Output of a DFT surrogate for materials that may not exist (not simulated directly).

Calculations on Ni2GaIr3 in No. 20 with ML-r²SCAN yield a bulk modulus B of 274 GPa.

With ML-HSE06 with spin–orbit coupling, we obtain for MgTe/Hg0.4375Cd0.5625S0.375Te0.625 on Hg0.625Mg0.375Te(001) (remark: this method failed a lab check) a conduction band offset (second layer relative to the first layer) of -1.58 eV.

Calculations on the (201) surface plane of Na4HgTe2 in No. 123 with ML-r²SCAN yield a surface energy of 0.25 J/m².

Calculations on Ta3Pd on amorphous Al2O3 with ML-r²SCAN (remark: a learned potential made the glass) yield a rigid work of separation of 2.45 J/m².